Surrogate-model predictions

| crystal | space group | case | theory | pairing energy (neutral defects, isolated defects minus complex) [eV] |
|---|---|---|---|---|
| 4H-SiC | P63mc | F_C–K_Si complex | estimated HSE06 | 6.42 |